Sr4Ga2Au5 (space group P2/m) by ML-r²SCAN → plasmonic quality factor −ε_1/ε_2 at 633 nm 0.4